ML estimates for real and hypothetical materials:

With ML-hybrid DFT (HSE06), we obtain for the (120) surface of Zr4Rh5Sb5 (I-4) (from the bulk band edges) an IP of 4.6 eV.

With ML-hybrid DFT (HSE06), we obtain for the (010) surface of AuGaI3Br (P1) (from the bulk band edges) an IP of 6.7 eV.

Calculations on the (-111) surface plane of Na2PdSe8O26 (P-1, #2) (from the bulk band edges) with ML-hybrid DFT (HSE06) yield an IP of 9.0 eV.

Calculations on the (01-1) surface plane of C9H17B10NO (P-1, #2) (from the bulk band edges) with ML-DFT (r2SCAN) yield an IP of 6.0 eV.

With ML-r2SCAN+rVV10, we obtain for the (100) surface of AlN3 (C2) (from the bulk band edges) an IP of 5.7 eV.

Calculations on the (100) surface plane of dineodymium triselenide (Nd2Se3) (Pnma, #62) (from the bulk band edges) with ML-r2SCAN+rVV10 (remark: 4f levels left out) yield an IP of 5.8 eV.

With ML-hybrid DFT (HSE06), we obtain for the (111) surface of Rb2Te (Fm-3m) (from the bulk band edges) an IP of 3.7 eV.

Calculations on the (010) surface plane of strontium zinc oxysulfide (SrZnOS) (Cmcm, #63) (from the bulk band edges) with ML-DFT (r2SCAN) yield an IP of 6.0 eV.

Calculations on the (010) surface plane of strontium hexahydroxocuprate(II) (Sr2Cu(OH)6) (C2, #5) (from the bulk band edges) with ML-hybrid DFT (HSE06) yield an IP of 5.8 eV.

Calculations on the (021) surface plane of C14H18O12Se2Mg (P-1, #2) (from the bulk band edges) with ML-hybrid DFT (HSE06) yield an IP of 6.7 eV.

Calculations on the (102) surface plane of Nd3Zn5In4As3S3O8 (P4/nmm, #129) (from the bulk band edges) with ML-DFT (r2SCAN) (remark: 4f levels left out) yield an IP of 4.4 eV.

Calculations on the (112) surface plane of NaBe(SeO4)F (C2/c, #15) (from the bulk band edges) with ML-hybrid DFT (HSE06) yield an IP of 9.9 eV.